Rough figures, taken from calculations and perturbed at random

| Formula | Space group | System | Functional | Remark | Result |
|---|---|---|---|---|---|
| corundum (Al2O3) | - | N at a site normally held by O next to a vacancy on the Al sublattice | approximate HSE06 | N_O–v_Al(+1) can rearrange into a lower defect; N_O–v_Al can rearrange into a lower defect | energy of the +1/0 transition above the valence band top 1.63 eV |
| HfO2 | Pca21 | nearest-neighbor pair of a Hf vacancy and Ti in place of one Hf atom | approximate HSE06 | Ti_Hf–v_Hf(+2) can rearrange into a lower defect; the host may rearrange around Ti_Hf–v_Hf(+2); Ti_Hf–v_Hf can rearrange into a lower defect; the host may rearrange around Ti_Hf(+2); v_Hf(0) can rearrange into a lower defect; the host may rearrange around v_Hf(0); v_Hf can rearrange into a lower defect | binding energy (positive if they attract) (Ti_Hf(+2) + v_Hf(0) → Ti_Hf–v_Hf(+2)) 1.11 eV |
| α-quartz SiO2 | P3221 | P on Si's site next to S on O's site | approximate HSE06 | S_O(+2) may not be converged; the host may rearrange around S_O(+2) | binding energy (positive if they attract) (Fermi level at the valence band's top) -1.58 eV |
| β-Ga2O3 | - | vacancy-mediated Y_Ga (V_Ga partner) [-3] | approximate r2SCAN | r2SCAN's barrier changed by +0.34 eV from the smaller supercell to the larger, so it may not be converged in the cell's size; In r2SCAN a form with the empty site further from the guest, or the host further rearranged, lies up to 0.2 eV below the lowest compact form | migration enthalpy (along [0 1 0]) 2.33 eV |